At the ML-r²SCAN+rVV10 with HSE06 band edges level, tetragonal CdZnTe₂ (100) [zincblende (110)] on top of cubic SnTe (100), fit 3 shows a valence-band offset (CdZnTe₂ minus SnTe) of -0.90 eV.